Surrogate-model predictions

With surrogate r²SCAN+rVV10, we obtain for Fm-3m Ni(111) on I4/mmm Ba2ZrS4(001) (remark: this method failed a lab check: work of separation) a work per unit area to separate the interface into two free surfaces of 1.37 J/m2.
Calculations on Fm-3m ZrO2(111) on 6H SiC(0001)A with surrogate r²SCAN+rVV10 yield a work per unit area to separate the interface into two free surfaces of 3.32 J/m2.
With surrogate r²SCAN+rVV10, we obtain for Pd(111) on Ti-terminated 312 MAX-structured Ti3AlC2(0001) (remark: this method has passed no lab check, and failed one on pairs that react) a reversible work per unit area to separate the interface into two free surfaces of 5.59 J/m2.
Calculations on a film of TiH2(101) (I4/mmm) on ScSi(001) (Cmcm) with surrogate r²SCAN+rVV10 yield a work per unit area to separate the interface into two free surfaces of 1.77 J/m2.